Slide 4: K2Y2Si3B4O16 at a glance
ML-estimated band gap: 6.50 electron-volts
Slide 4: YAg₀.₉Na₀.₁Te₂ (P4̄2₁m, no. 113) at a glance
ML-estimated band gap: 1.44 electron-volts